{"formula": "Ba₃Ga₃Ge₂SbO₁₄", "sg": "P321", "xc": "ML-r2SCAN meta-GGA", "normal-incidence reflectivity from ε_∞": 0.086}
{"formula": "P42/mnm MgSb2O6(101) on Pbcn BiVO4(010)", "xc": "ML-r2SCAN+rVV10 with HSE06 band edges", "E_c(MgSb₂O₆) - E_c(BiVO₄) [eV]": -0.64}
{"formula": "Co₂Pd₃Cr₂ intermetallic", "sg": "P1̄", "xc": "ML-r2SCAN meta-GGA", "magnetisation μ_0M [T]": 0.018}
{"formula": "Ba₂Cu(TlO₃)₂", "sg": "C2/m", "case": "evaluated at temperature T = 300 K", "xc": "ML-r2SCAN meta-GGA", "phononic thermal diffusivity [mm²/s]": 0.95}